Estimates for ideal, clean interfaces

With surrogate r2SCAN+rVV10, we obtain for tetragonal Pt2Si(112)/cubic CsF(100) (remark: this method failed a lab check: work of separation) an interfacial work of separation of 0.41 J/m².
Calculations on orthorhombic SrSn(010)/triclinic CaGe2O5(010) with surrogate r2SCAN+rVV10 (remark: this method failed a lab check: work of separation) yield an interfacial work of separation of 0.76 J/m².
With surrogate r2SCAN+rVV10, we obtain for rhombohedral InSe(0001)/cubic CdS(110) an interfacial work of separation of 0.22 J/m².
With surrogate r2SCAN+rVV10, we obtain for monoclinic BaBiO3(010)/rhombohedral CdCN2(01-12) an interfacial work of separation of 0.99 J/m².
With surrogate r2SCAN+rVV10, we obtain for cubic Pb(100)/cubic YB12(110) an interfacial work of separation of 1.47 J/m².
Calculations on tetragonal CuAl2(101)/cubic NaCl(100) with surrogate r2SCAN+rVV10 (remark: this method failed a lab check: work of separation) yield an interfacial work of separation of 0.27 J/m².
With surrogate r2SCAN+rVV10, we obtain for Fm-3m PbTe(100) on Fm-3m CaO(100) an interfacial work of separation of 0.42 J/m².
Calculations on cubic LiTl(111)/cubic TbZn(100) with surrogate r2SCAN+rVV10 yield an interfacial work of separation of 2.23 J/m².
Calculations on monoclinic Pt3Si(10-1)/cubic ZrRh3(100) with surrogate r2SCAN+rVV10 yield an interfacial work of separation of 4 J/m².
With surrogate r2SCAN+rVV10, we obtain for P63/mmc La(0001) on P63/mmc V2AlC(10-10) an interfacial work of separation of 2.2 J/m².
With surrogate r2SCAN+rVV10, we obtain for Cmcm FeAl6(111) on R-3m Sr2NI(0001) (remark: this method failed a lab check: work of separation) an interfacial work of separation of 0.23 J/m².
With surrogate r2SCAN+rVV10, we obtain for P42/mnm FeGa3(101) on P42/nmc ZrO2(100) an interfacial work of separation of 1.18 J/m².
Calculations on tetragonal TaNi2(110)/orthorhombic Ta5B6(111) with surrogate r2SCAN+rVV10 yield an interfacial work of separation of 4.79 J/m².
Calculations on tetragonal BaS3(001)/orthorhombic Sc2Te3(001) with surrogate r2SCAN+rVV10 yield an interfacial work of separation of 0.49 J/m².
With surrogate r2SCAN+rVV10, we obtain for rhombohedral SrSn2As2(0001)/tetragonal FePt(100) an interfacial work of separation of 2.23 J/m².
Calculations on monoclinic La2Si2O7(001)/tetragonal NbBO4(110) with surrogate r2SCAN+rVV10 yield an interfacial work of separation of 1.33 J/m².